Rough figures, taken from calculations and perturbed at random

[approximate HSE] baddeleyite-type HfO2, Ca_Hf–Ti_Hf (remark: the host may rearrange around Ca_Hf–Ti_Hf(0); the host may rearrange around Ca_Hf(0)): complex binding energy (positive = bound) for (Ca_Hf–Ti_Hf)[0] from Ca_Hf[0] + Ti_Hf[0] = 0.46 eV
[approximate HSE] 4H-SiC, B_Si–F_C: complex binding energy (positive = bound) for (B_Si–F_C)[+2] from B_Si[-1] + F_C[+3] = 3.27 eV
[approximate HSE] GaN, C_N–F_N: complex binding energy (positive = bound) for (C_N–F_N)[+1] from C_N[-1] + F_N[+2] = 1 eV
[approximate HSE] GaAs, Cu_Ga–N_As: complex binding energy (positive = bound) for (Cu_Ga–N_As)[0] from Cu_Ga[0] + N_As[0] = 0.24 eV
[approximate HSE] ZnTe, Al_Zn–V_Te (remark: the host may rearrange around Al_Zn–v_Te(0); Al_Zn–v_Te can rearrange into a lower defect; v_Te can rearrange into a lower defect): complex binding energy (positive = bound) for neutral pair from neutral constituents = 0.96 eV
[approximate HSE] bixbyite Sc2O3, N_O–N_O (remark: the host may rearrange around N_O–N_O(+4)): complex binding energy (positive = bound) for Fermi level at the host's own trapped hole's level = -1.61 eV
[approximate HSE] baddeleyite (ZrO2), Nb_Zr–V_Zr (remark: v_Zr can rearrange into a lower defect): complex binding energy (positive = bound) for (Nb_Zr–V_Zr)[-3] from Nb_Zr[+1] + V_Zr[-4] = 1.45 eV
[approximate HSE] Si, Ga_Si–Si_i (remark: Ga_Si–Si_i(+1) has rearranged away from the named sites): complex binding energy (positive = bound) for (Ga_Si–Si_i)[+1] from Ga_Si[-1] + Si_i[+2] = 1.95 eV
[approximate HSE] wurtzite BeO (space group P63mc), B on Be's site next to F on O's site (remark: B_Be–F_O can rearrange into a lower defect): complex binding energy (positive = bound) for (B_Be–F_O)[-2] from B_Be[-1] + F_O[-1] = 2.28 eV
[approximate HSE] c-In2O3, Sn_In–Zn_In: complex binding energy (positive = bound) for neutral pair from neutral constituents = 2.11 eV
[approximate HSE] GaP, Te_P–Zn_Ga: complex binding energy (positive = bound) for E_F at the VBM = 0.55 eV
[approximate HSE] α-Al2O3 (space group #167), C_O–Y_Al (remark: C_O–Y_Al(+4) may not be converged; the host may rearrange around C_O–Y_Al(+4); C_O(+4) may not be converged): complex binding energy (positive = bound) for (C_O–Y_Al)[+4] from C_O[+4] + Y_Al[0] = 0.81 eV
[approximate HSE] beta-Si3N4 (space group P63/m), vacancy of Si next to interstitial O (remark: the host may rearrange around v_Si–O_i(-6); v_Si–O_i(-6) may not be converged; v_Si–O_i can rearrange into a lower defect; v_Si(-4) may not be converged; v_Si can rearrange into a lower defect; the host may rearrange around O_i(-2)): complex binding energy (positive = bound) for (V_Si–O_i)[-6] from V_Si[-4] + O_i[-2] = -1.7 eV
[approximate HSE] alpha-quartz SiO2 (space group #154), C_O–Hf_Si (remark: C_O–Hf_Si(+4) can rearrange into a lower defect; C_O–Hf_Si(+4) has rearranged away from the named sites; C_O–Hf_Si(+4) may not be converged; the host may rearrange around C_O–Hf_Si(+4)): complex binding energy (positive = bound) for (C_O–Hf_Si)[+4] from C_O[+2] + Hf_Si[0] + 2 h⁺ = 2.22 eV
[approximate HSE] ZnGaInO4 (space group #10), Ga_Zn–H_i, long-range-ordered alloy: complex binding energy (positive = bound) for E_F at the VBM = -0.43 eV
[approximate HSE] C (space group #227), B_C–Ge_C: complex binding energy (positive = bound) for (B_C–Ge_C)[-1] from B_C[-1] + Ge_C[0] = -1.1 eV
[approximate HSE] AlN, Be_Al–Ca_Al: complex binding energy (positive = bound) for E_F at the CBM = -0.51 eV
[approximate HSE] hexagonal La2O3, Si_La–V_La (remark: the host may rearrange around Si_La–v_La(+1); Si_La–v_La can rearrange into a lower defect; the host may rearrange around v_La(0)): complex binding energy (positive = bound) for Fermi level at the host's own trapped hole's level = 0.33 eV
[approximate HSE] CuAu-I ordered In0.5Ga0.5As, Sn_In–Zn_Ga, long-range-ordered alloy: complex binding energy (positive = bound) for neutral pair from neutral constituents = 1.27 eV
[approximate HSE] tetragonal TiSrO3, F_O–Nb_Ti (remark: sensitive to the host's soft mode; the perfect host can distort, which the reference lacks): complex binding energy (positive = bound) for E_F at midgap = -0.74 eV
[approximate HSE] molybdenite (MoS2) (space group #194), N_S–H_i: complex binding energy (positive = bound) for (N_S–H_i)[0] from N_S[-1] + H_i[+1] = 2.68 eV
[approximate HSE] ordered Hf0.5Zr0.5O2 (space group #7), La_Zr–Mg_Hf, long-range-ordered alloy (remark: the host may rearrange around La_Zr–Mg_Hf(-1); the host may rearrange around Mg_Hf(0)): complex binding energy (positive = bound) for (La_Zr–Mg_Hf)[-1] from La_Zr[-1] + Mg_Hf[0] = 0.67 eV
[approximate HSE] Cu2O (space group #224), Na_Cu–Zn_Cu: complex binding energy (positive = bound) for (Na_Cu–Zn_Cu)[0] from Na_Cu[0] + Zn_Cu[0] = 0.41 eV
[approximate HSE] Ge, Bi_Ge–O_i: complex binding energy (positive = bound) for E_F at the VBM = 0.27 eV
[approximate HSE] monoclinic Ga2O3, F_O–H_i: complex binding energy (positive = bound) for neutral pair from neutral constituents = 0.72 eV